Estimates, from a fitted model

compound | ML-estimated formation enthalpy [eV/atom]
TbSm2CoN4 -1.37
Li3CrSb2S7 -0.86
Li3ScSb2 -0.85
Nb3GeSe0.1S5.9 -1.09
Mg3Co -0.01
Mn2W 0.00
TiMn2N2O8F2 -1.70
RbMn2O4 -2.03
Tm3O -1.54
Ca2CuMoO6 -2.42
SmCr4InNi2O11 -2.29
SbS0.6O0.4I -0.54
Pt51Hf14 -0.97
MoBr5 -0.57
ZrMo4 -0.06
TmSbS -1.56
Nd3AuO6 -2.91
Co2AlSi (Fm-3m) -0.55
TlBiCl4 -1.06
In2FeNi (Pm-3m) -0.08
Ca2FeO3 -2.66
Co2MoSi -0.35
MnRu -0.09
Mo6Cl4O2 -0.89